ML estimates for real and hypothetical materials (not simulated directly)

[ML-r2SCAN+rVV10] cubic BiNiO in P2_13: formation energy = -0.60 eV atom⁻¹